Surrogate-model predictions

Interstitial Cu next to interstitial O in α-Al2O3 (R-3c) was studied in ML-HSE06, where its binding energy (positive if they attract) (Cu_i(+1) + O_i(-2) → Cu_i–O_i(-1)) equals 1.38 eV.
A Ge dopant on a Ti site next to a Nb dopant on a Ti site in rutile titanium dioxide was studied in ML-predicted HSE06 (remark: shallow levels aren't counted), where its transition level above valence band (+1/0) equals 3.19 eV.
A Zn dopant on a W site next to an O interstitial in 2H-tungsten diselenide was studied in ML-HSE06, where its binding energy (positive if they attract) (Zn_W(-3) + O_i(0) → Zn_W–O_i(-3)) equals 0.14 eV.
A Ni interstitial next to the Si self-interstitial in diamond cubic silicon (Fd-3m, #227) was studied in ML-HSE06 (remark: shallow levels aren't counted), where its transition level above valence band (0/-1) equals 1.04 eV.
Interstitial Ge diffusion in cubic cadmium telluride (F-43m, #216) (zinc-blende, doubly positive) was studied in ML-predicted r²SCAN, where its migration barrier equals 0.72 eV.
Within ML-HSE06, Hf on Ga's site next to interstitial Li in β-Ga2O3 (C2/m) is found to have a binding energy (positive if they attract) (between neutral defects) of -0.39 eV.
Within surrogate HSE06, interstitial K diffusion in cubic cuprous oxide (Pn-3m, #224) (cuprite, singly positive) is found to have a migration barrier of 0.27 eV.
A C dopant on a N site next to a W dopant on a B site in hexagonal boron nitride was studied in estimated HSE06, where its binding energy (positive if they attract) (C_N(-1) + W_B(+1) → C_N–W_B(0)) equals 2.31 eV.
An Ag dopant on a Ga site next to a H interstitial in hexagonal gallium nitride was studied in surrogate HSE06, where its binding energy (positive if they attract) (Ag_Ga(-1) + H_i(+1) → Ag_Ga–H_i(0)) equals 1.51 eV.
Within ML-predicted HSE06, Ba on a lattice site next to a Ge vacancy in diamond-cubic germanium (Fd-3m, #227) (remark: shallow levels aren't counted) is found to have a transition level above valence band (0/-1) of 0.41 eV.
Within ML-HSE06, B on W's site next to Mo on W's site in 2H-WS2 (P63/mmc) is found to have a binding energy (positive if they attract) (between neutral defects) of 0.01 eV.
An Au dopant on a C site next to a vanadium dopant on a Si site in 4H-silicon carbide (P6_3mc, #186) was studied in surrogate HSE06, where its binding energy (positive if they attract) (Au_C(-1) + vanadium_Si(-1) → Au_C–vanadium_Si(-2)) equals 1.39 eV.